amorphous Ta76Hf24 oxide; ML-r2SCAN with HSE06's shift (remark: a learned potential made the glass; this method failed a lab check); predicted Tauc gap: 4.7 eV
amorphous B oxynitride with 8% N; ML-r2SCAN with HSE06's shift (remark: a learned potential made the glass; this method failed a lab check); predicted Tauc gap: 6.6 eV
B0.7W0.3O1.95 glass; ML-r2SCAN with HSE06's shift (remark: a learned potential made the glass; this method failed a lab check); predicted Tauc gap: 4.5 eV
Te0.43Si0.33Na0.24O1.64 glass; ML-r2SCAN with HSE06's shift (remark: a learned potential made the glass; this method failed a lab check); predicted Tauc gap: 3.9 eV
amorphous La42Sb8Te36S14; ML-r2SCAN with HSE06's shift (remark: a learned potential made the glass; this method failed a lab check); predicted Tauc gap: 1.8 eV
Zr0.84Nb0.16O2.08 glass; ML-r2SCAN with HSE06's shift (remark: a learned potential made the glass; this method failed a lab check); predicted Tauc gap: 4.5 eV
As48Ge21P17Se14 glass; ML-r2SCAN with HSE06's shift (remark: a learned potential made the glass; this method failed a lab check); predicted Tauc gap: 0.8 eV
In28Se72 glass; ML-r2SCAN with HSE06's shift (remark: a learned potential made the glass; this method failed a lab check); predicted Tauc gap: 1.3 eV
Ta0.45Hf0.35Si0.2O2.225 glass; ML-r2SCAN with HSE06's shift (remark: a learned potential made the glass; this method failed a lab check); predicted Tauc gap: 5.0 eV
Si0.61B0.32Mg0.07O1.77 glass; ML-r2SCAN with HSE06's shift (remark: a learned potential made the glass; this method failed a lab check); predicted Tauc gap: 7.7 eV
Zr0.44Si0.44Zn0.12OxNy glass (N/(N+O) = 0.37); ML-r2SCAN with HSE06's shift (remark: a learned potential made the glass; this method failed a lab check); predicted Tauc gap: 3.7 eV
amorphous La37Si32Fe31 oxynitride with 38% N; ML-r2SCAN with HSE06's shift (remark: a learned potential made the glass; this method failed a lab check); predicted Tauc gap: 3.6 eV
Ge26P18Te56 glass; ML-r2SCAN with HSE06's shift (remark: a learned potential made the glass; this method failed a lab check); predicted Tauc gap: 0.5 eV
Y0.36W0.31La0.28Si0.05O1.99 glass; ML-r2SCAN with HSE06's shift (remark: a learned potential made the glass; this method failed a lab check); predicted Tauc gap: 4.5 eV
Si0.57Al0.31Zr0.12OxNy glass (N/(N+O) = 0.41); ML-r2SCAN with HSE06's shift (remark: a learned potential made the glass; this method failed a lab check); predicted Tauc gap: 4.0 eV
amorphous Hf70Nb21Bi9 oxide; ML-r2SCAN with HSE06's shift (remark: a learned potential made the glass; this method failed a lab check); predicted Tauc gap: 4.2 eV
Ge9S47Se44 glass; ML-r2SCAN with HSE06's shift (remark: a learned potential made the glass; this method failed a lab check); predicted Tauc gap: 1.9 eV
As18Ge18S36Se28 glass; ML-r2SCAN with HSE06's shift (remark: a learned potential made the glass; this method failed a lab check); predicted Tauc gap: 2.0 eV
La7Sb18Se46Te29 glass; ML-r2SCAN with HSE06's shift (remark: a learned potential made the glass; this method failed a lab check); predicted Tauc gap: 0.9 eV
S50Sb39Se11 glass; ML-r2SCAN with HSE06's shift (remark: a learned potential made the glass; this method failed a lab check); predicted Tauc gap: 1.7 eV
Lu0.51Nb0.49O1.99 glass; ML-r2SCAN with HSE06's shift (remark: a learned potential made the glass; this method failed a lab check); predicted Tauc gap: 4.4 eV
Hf0.51Al0.29Mg0.2OxNy glass (N/(N+O) = 0.65); ML-r2SCAN with HSE06's shift (remark: a learned potential made the glass; this method failed a lab check); predicted Tauc gap: 3.4 eV
Al0.95Pb0.05OxNy glass (N/(N+O) = 0.37); ML-r2SCAN with HSE06's shift (remark: a learned potential made the glass; this method failed a lab check); predicted Tauc gap: 4.1 eV
Zn0.81Ge0.1Hf0.09O1.19 glass; ML-r2SCAN with HSE06's shift (remark: a learned potential made the glass; this method failed a lab check); predicted Tauc gap: 2.8 eV